ML estimates for real and hypothetical materials.

| crystal | method | remark | ε(0) |
|---|---|---|---|
| amorphous Si76Na20Hf4 oxide | ML-r2SCAN | a learned potential made the glass | 5.18 |
| amorphous As43Sb26Se31 | ML-r2SCAN | a learned potential made the glass | 22.2 |
| amorphous Bi63Zr23Si14 oxide | ML-r2SCAN | a learned potential made the glass | 22.8 |
| a-B33.1Ta4.9O62 | ML-r2SCAN | a learned potential made the glass | 5.11 |
| a-Ca23.5Si17.7O58.8 | ML-r2SCAN | a learned potential made the glass | 9.6 |
| a-Al3H (1.776 g/cc) | ML-r2SCAN | a learned potential made the glass | 12.0 |
| amorphous germanium-tellurium-selenium (26 at.% Ge, 30 at.% Te and 44 at.% Se) | ML-r2SCAN | a learned potential made the glass | 13.0 |
| a-Ga27.2Nb6.6Hf2.9O63.2 | ML-r2SCAN | a learned potential made the glass | 13.5 |
| amorphous bismuth-hydrogen (56 at.% Bi and 44 at.% H, 2.115 g/cc) | ML-r2SCAN | a learned potential made the glass | 23.3 |
| a-Si22B9.3P3.1O65.6 | ML-r2SCAN | a learned potential made the glass | 3.75 |
| a-In16.8Hf11.6Pb11.6O60 | ML-r2SCAN | a learned potential made the glass | 19.6 |
| a-Zr15.7Ti13.7Al4.8O65.9 | ML-r2SCAN | a learned potential made the glass | 23.2 |
| a-GeB:H (50 at.% Ge, 38 at.% B and 12 at.% H, 2.254 g/cc) | ML-r2SCAN | a learned potential made the glass | 19.7 |
| a-B23.1Nb9.9Si2.5O64.5 | ML-r2SCAN | a learned potential made the glass | 7.50 |
| glassy 67.4SiO2·14.7CaO·12.6TiO2·5.3Al2O3 | ML-r2SCAN | a learned potential made the glass | 6.42 |
| a-La22.1Mg11.1Y11.1O45.7N10 | ML-r2SCAN | a learned potential made the glass | 22.9 |
| a-Zn25.7P13.9O60.4 | ML-r2SCAN | a learned potential made the glass | 8.9 |
| a-Mg22.4Si18.4O59.2 | ML-r2SCAN | a learned potential made the glass | 7.38 |
| amorphous Al93Mg7 oxide | ML-r2SCAN | a learned potential made the glass | 8.6 |
| a-SiC1.704N (2.051 g/cc) | ML-r2SCAN | a learned potential made the glass | 9.5 |
| a-Si24.7Zn9.1Zr2.5O63.6 | ML-r2SCAN | a learned potential made the glass | 6.02 |
| amorphous Sn60Ta27Zn13 oxide | ML-r2SCAN | a learned potential made the glass | 15.8 |
| a-Ta14.6Bi13.6Ti5O66.8 | ML-r2SCAN | a learned potential made the glass | 25.6 |
| a-Ga30.2Li16.3O53.5 | ML-r2SCAN | a learned potential made the glass | 10.3 |